Surrogate-model predictions

With ML-predicted r²SCAN+rVV10, we obtain for the L12 HfIr3(111)/hexagonal YGa2(0001) interface a work of separation (WoS) of 3.7 J/m2.

Calculations on La(001)/Pd2Si(11−21) with ML-predicted r²SCAN+rVV10 (remark: this method has passed no lab check, and failed one on pairs that react) yield an interfacial cleavage energy of 2.77 J/m2.